Estimated by a model fitted to DFT

Within estimated HSE06, B on the C sublattice immediately neighbouring Li at an interstitial site in 3C-SiC is found to have a binding energy of the pair in charge state 0 of 0.93 eV.
Te on the O sublattice with the Ni_i defect as its nearest neighbour in monoclinic HfO2 in P21/c was studied in surrogate HSE06, where its binding energy (positive if they attract) (Fermi level at mid-gap) equals 0.67 eV.